bismuth in copper at 400 K
functional: ML-DFT (r2SCAN)
grain boundary segregation free energy: -1.05 eV